Surrogate-model predictions

monoclinic MgWO4(010) on top of trigonal CaSb2O6(11-20) | ML-predicted r2SCAN+rVV10 | work of separation: 1.42 J/m^2
WC-type ZrTe(10-11) on top of cubic LaZn(110) | ML-predicted r2SCAN+rVV10 | work of separation: 2.19 J/m^2
face-centered cubic Rh(100) on top of tetragonal NbRu(110) | ML-predicted r2SCAN+rVV10 | work of separation: 6.2 J/m^2
tetragonal HfH2(101) on top of monoclinic Zn2V2O7(110) | ML-predicted r2SCAN+rVV10 (remark: this method failed a lab check: work of separation) | work of separation: 2.02 J/m^2
hexagonal InGaO3(0001) on top of monoclinic ScAl3N4(010) [wurtzite (11-20)] | ML-predicted r2SCAN+rVV10 | work of separation: 2.95 J/m^2
hexagonal NaO(10-10) on top of InSe(0001) [P-6m2] | ML-predicted r2SCAN+rVV10 | work of separation: 0.43 J/m^2
β-Mn-type Mo3Al2C(100) on top of tetragonal Sr4As2O(001) | ML-predicted r2SCAN+rVV10 (remark: this method failed a lab check: work of separation) | work of separation: 1.85 J/m^2
Fd-3m HfMo2(100) on P4/nmm Ta2Se(001) | ML-predicted r2SCAN+rVV10 | work of separation: 1.88 J/m^2